## Sr2CaAgC [P4/mmm, No. 123]
ML-r²SCAN+rVV10 results
interband ε2 (1.25 eV): 7.5